{"compound": "ScZn on c-BN(001)", "method": "ML-r2SCAN", "interface energy [J/m²]": 1.92}
{"compound": "TaSn₂/c-BN(110) metal-semiconductor junction", "method": "ML-r2SCAN", "interface energy [J/m²]": 3.59}
{"compound": "MoIr₃/GaAs(001) metal-semiconductor junction", "method": "ML-r2SCAN", "interface energy [J/m²]": 1.37}
{"compound": "TiCu₂Al/InAlP₂(001) metal-semiconductor junction", "method": "ML-r2SCAN", "interface energy [J/m²]": 0.58}
{"compound": "TaC/GaSb(001) metal-semiconductor junction", "method": "ML-r2SCAN", "interface energy [J/m²]": 1.58}
{"compound": "TiSi₂/AlGaN₂(0001̄) metal-semiconductor junction", "method": "ML-r2SCAN", "interface energy [J/m²]": 0.75}
{"compound": "TiSi/Ga₂AsP(001) metal-semiconductor junction", "method": "ML-r2SCAN", "interface energy [J/m²]": 0.77}
{"compound": "TaSi₂/β-Ga₂O₃(100) metal-semiconductor junction", "method": "ML-r2SCAN", "interface energy [J/m²]": 1.13}
{"compound": "TiCu2Al on Ge(110)", "method": "ML-r2SCAN", "interface energy [J/m²]": 0.89}
{"compound": "Mo₃Ga/ZnTe(001) metal-semiconductor junction", "method": "ML-r2SCAN", "interface energy [J/m²]": 1.64}
{"compound": "W₂B/4H-SiC(0001̄) metal-semiconductor junction", "method": "ML-r2SCAN", "interface energy [J/m²]": 2.84}
{"compound": "LaH₂/SiGe(001) metal-semiconductor junction", "method": "ML-r2SCAN", "interface energy [J/m²]": -0.19}